Learned estimates of DFT results for known or invented materials:

Rb₃I₂Br (space group P3̄m1, No. 164) was studied in ML-r²SCAN+rVV10, where its estimated band gap equals 4.34 eV. amorphous Sb15Si10Se36Te39 was studied in ML-HSE06 (remark: a learned potential made the glass), where its estimated gap without tail states equals 1.60 eV. Within ML-r²SCAN+rVV10 with HSE06 band edges, Ca vacancy in Ca6Ho2Te6S3 (space group P1) (in the growth that favours it most) (remark: further charges may be stable) is found to have a formation energy with Fermi level in mid gap of 0.77 eV. a (100)-oriented ordered Cd₀.₁₂₅Mg₀.₈₇₅S surface (space group F4̄3m, No. 216) (from the bulk band edges) was studied in ML-r²SCAN, where its ionization energy equals 6.23 eV. Within ML-HSE06, Sr2UZrO6 (space group Fm-3m) is found to have an estimated band gap of 2.33 eV. amorphous Ta84Al16 oxynitride with 38% N was studied in ML-r²SCAN with HSE06's shift (remark: a learned potential made the glass; this method failed a lab check), where its estimated Tauc gap equals 3.40 eV. MgNi on a-ZrO₂, with 4.5 O/nm² at the interface was studied in ML-r²SCAN (remark: a learned potential made the glass), where its unrelaxed work of separation equals 3.58 J/m². Within ML-r²SCAN, ReTa (space group Pm3̄m, No. 221) is found to have a shear modulus of 154 GPa. ZnGa₂SiGeIr (space group C2/m, No. 12) was studied in ML-r²SCAN, where its plasma frequency equals 4.25 eV. β-In0.25Ga1.75O3/β-AlInO3 on β-Ga2O3(010) was studied in an ML model of a dielectric-dependent hybrid + SOC (remark: this method failed a lab check), where its electron barrier from the first layer into the second equals 0.25 eV. Within ML-r²SCAN on a learned potential's paths, Be hopping between interstitial positions in SnBe₃O (space group Pm3̄m, No. 221) (ion charge: 2, path: the easiest) is found to have a migration barrier of 0.42 eV. Within ML-r²SCAN+rVV10, hexagonal SrCuAs(112̄0) covered by orthorhombic Cu₃Sn(100), coincidence cell 3 (remark: this method failed a lab check) is found to have a work of separation of 1.44 J/m². a (112̄1)-oriented Cu₅Eu surface (space group P6/mmm, No. 191) was studied in ML-r²SCAN, where its surface energy equals 1.32 J/m². Within ML-r²SCAN and r²SCAN+rVV10, Ba4TeO3 (space group R-3m) is found to have an electronic permittivity of 4.71. TiCdRb₂Se₄ (space group Fddd, No. 70) was studied in ML-r²SCAN+rVV10, where its hole mass equals 1.55 m_e. ZrLiRbF₆ (space group P3̄1c, No. 163) was studied in ML-r²SCAN, where its formation energy equals -3.66 eV per atom.